Machine-learning estimates, not calculations

ML-predicted r2SCAN+rVV10 run on I4/mmm MoSi2(110) on Fm-3m Al(100) finished: interfacial work of separation = 2.7 J/m^2
ML-predicted r2SCAN+rVV10 run on c-BN (111)B with a LuS (100) overlayer (remark: this method failed a lab check: work of separation) finished: interfacial work of separation = 2.5 J/m^2
ML-predicted r2SCAN+rVV10 run on La (001)/TaC (110) (remark: this method has passed no lab check, and failed one on pairs that react) finished: interfacial work of separation = 3.7 J/m^2
ML-predicted r2SCAN+rVV10 run on Pm-3m ScAl3(110) on R-3m Ba3V2O8(0001) (remark: this method failed a lab check: work of separation) finished: interfacial work of separation = 0.7 J/m^2